BaAg₂GeS₄ (Ama2, no. 40) by ML-r2SCAN+rVV10 -> shear modulus 18.5 GPa
Na₂BaSiO₄ (P2₁3, no. 198) by ML-r²SCAN -> shear modulus 29.5 GPa
magnesium titanium nitride MgTi₃N₄ (R3̄m, no. 166) by ML-r²SCAN -> shear modulus 187 GPa
CsSr₂CaZnF₉ (P2, no. 3) by ML-r²SCAN -> shear modulus 22.4 GPa
Y₃Ni₂Ir₇ intermetallic (R3̄m, no. 166) by ML-r²SCAN -> shear modulus 84 GPa
CsCl·H₂O (Cm, no. 8) by ML-r2SCAN+rVV10 -> shear modulus 6.8 GPa
cesium lithium yttrium oxide CsLiY₂O₄ (Cmcm, no. 63) by ML-r²SCAN -> shear modulus 50 GPa
CH₂ScO₃ (R3̄, no. 148) by ML-r2SCAN+U+rVV10 -> shear modulus 16.6 GPa
lithium gold aluminum telluride Li₃AuAl₄Te₈ (R3, no. 146) by ML-r²SCAN -> shear modulus 15.5 GPa
AlGeTe₃ (R3̄, no. 148) by ML-r2SCAN+rVV10 -> shear modulus 17.8 GPa
Cs2EuTl12Hg5 (Pm-3m) by ML-r²SCAN -> shear modulus 8.3 GPa
CaMgZnCdS₄ (P1̄, no. 2) by ML-r2SCAN+rVV10 -> shear modulus 18.7 GPa
Mg₂CdSeS₂ (Cmc2₁, no. 36) by ML-r²SCAN -> shear modulus 18.3 GPa
CsNiSn₂ intermetallic (C2/m, no. 12) by ML-r²SCAN -> shear modulus 14.1 GPa
Pd₄AgHg₃ intermetallic (P4/mmm, no. 123) by ML-r²SCAN -> shear modulus 36.6 GPa
barium magnesium telluride BaMgTe₂ (I4̄2d, no. 122) by ML-r2SCAN+rVV10 -> shear modulus 10.9 GPa